Neither calculated nor measured, every value below is a machine-learned model's estimate of what the named method would find. Some random noise has been added.

For a system consisting of the Er5Si3 (Mn5Si3 type)/Si(001) interface with a single S atom replacing Si (remark: an idealized interface), the estimated r2SCAN interface segregation energy is -2.9 eV.
The estimated r2SCAN segregation energy (final minus initial energy as the dopant leaves the semiconductor interior for the best interface site) for Ru at an interstitial site at an interface site in the NbCr2/Si(001) stack (remark: an idealized interface) is -3.7 eV.
In this work, the interface segregation energy (referenced to the dopant inside the semiconductor, negative if the best interface site attracts it) for an interstitial Nb atom in the interfacial region of Hf3Ge2/Si(001) (remark: an idealized interface) at the estimated r2SCAN level is -2.3 eV.
Within the estimated r2SCAN approximation, the interface segregation energy (referenced to the dopant inside the semiconductor, negative if the best interface site attracts it) for Si substituting for Ge at the junction of amorphous Ho0.7Si0.3O1.41N0.16 and Ge(001) (remark: an idealized interface; a learned potential made the glass) takes the value -1.9 eV.
We report the estimated r2SCAN segregation energy for one Mo atom in an interstitial position at the interface of Si(001) with an overlayer of Hf3Ge2 (remark: an idealized interface) as -2.29 eV.
Density functional theory with estimated r2SCAN puts the segregation energy (final minus initial energy as the dopant leaves the semiconductor interior for the best interface site) for P occupying one Si site where Lu (hcp) meets SiGe(001) (remark: an idealized interface) at about -2.2 eV.
Entry for Sb on the Si sublattice located at the Si(001)/Ca5Ge3 boundary (remark: an idealized interface): estimated r2SCAN best-site segregation energy = -1.8 eV.
For the dopant segregation energy for Ta at an interstitial site at the boundary between Si(001) and a film of amorphous In0.8Nb0.2O1.7 (remark: an idealized interface; a learned potential made the glass), the estimated r2SCAN value is about -3.0 eV.
For the segregation energy of the Pd interstitial at the plane of contact between Pt2Ge (Fe2P type) and Ge(001) (remark: an idealized interface), estimated r2SCAN yields about -1.5 eV.
For substitutional S where Cr meets Si(001) (remark: an idealized interface), we find the estimated r2SCAN interface segregation energy (referenced to the dopant inside the semiconductor, negative if the best interface site attracts it) to be -2.12 eV.
This section concerns the N-on-Si substitution at the plane of contact between Pb and Si(110) (remark: an idealized interface), whose segregation energy (minimum dopant energy over interface sites minus its energy within the semiconductor) in estimated r2SCAN is -2.38 eV.
The short answer is that the estimated r2SCAN best-site segregation energy for Be on a host lattice site at the interface that SiGe(001) forms with ScGa2 (remark: an idealized interface) is -1.44 eV.
